Estimates, from a fitted model

Table. ML-estimated formation enthalpy [eV/at.].
FeCl (iron(I) chloride): -0.83
ZrSr3Si2O9: -3.50
HfAg: -0.13
GeO (germanium(II) oxide): -1.41
Rb0.5K0.5H: -0.27
Ge0.97Si0.03O2: -1.98
LaKRb2Cl6: -2.43
OsAl3 [P4_2/mnm]: -0.47
Ag3SbSe4 [P4_122]: -0.16
MnCuO3: -1.42
SmRu: -0.28
CaHF (calcium fluoride hydride): -2.46
SbMo2 [P4_2/mnm]: -0.03
BiS0.7Se0.3I: -0.39
H4O3F2: -0.62
Ba3GeBr2: -1.68